Note: every value here is a machine-learned estimate of the named method's result; none was calculated or measured. Some random noise has been added.

For an interface between LaC2 and Si(001) containing an extra Zr atom between lattice sites (remark: an idealized interface), the best-site segregation energy (interface minus semiconductor interior) at the ML-predicted r2SCAN level of theory is about -1.1 eV.
Entry for Si (Fd-3m) with substitutional Co on the Si site sitting right next to one La atom in place of a host Si atom (remark: all defects neutral): ML-predicted HSE06 defect-pair binding energy = 2.0 eV.
Modelling a pair of adjacent defects in zircon, ZrSiO4 comprising W occupying one Si site and a single Nb interstitial with ML-predicted HSE06, one finds that the neutral complex binding energy is 4.3 eV.
According to ML-predicted r2SCAN, the segregation energy (final minus initial energy as the dopant leaves the semiconductor interior for the best interface site) for the Co interstitial where Hf5Ge3 meets Si(111) (remark: an idealized interface) equals -2.9 eV.
ML-predicted r2SCAN+rVV10 | Ag(001)/rhombohedral MoB2-type MoB2(10-14) with 1/3 ML of O between film and substrate (remark: this method has passed no lab check, and failed one on pairs that react) | work of adhesion (energy per area to part the interface into relaxed surfaces, leaving the impurity where the energy is lower) | about 1.42 J/m2
With exchange and correlation described by ML-predicted HSE06, the neutral-state binding energy for the nearest-neighbour pair of substitutional Re on the Al site and a single Co atom replacing Al in wurtzite AlN is 1.7 eV.
Density functional theory with ML-predicted HSE06 puts the defect-pair binding energy (all species neutral, positive for attraction) for zinc-blende GaAs with a vacant As site sitting right next to Na on the Ga sublattice at 2.86 eV.
For an interface between Re2P and Si(001) containing interstitial F (remark: an idealized interface), the ML-predicted r2SCAN best-site segregation energy (interface minus semiconductor interior) is -1.8 eV.
The ML-predicted r2SCAN prediction for the segregation energy of the Bi_Si substitutional defect at the boundary between Si(111) and a film of ReSi (relaxed from COD 4124670) (remark: an idealized interface) is about -1.4 eV.
Applied to the Zn interstitial as a nearest neighbour of the Ru-on-Si substitution in Si, ML-predicted HSE06 gives the pair binding strength (energy by which the neutral pair lies below its separate neutral constituents) as 2.1 eV.
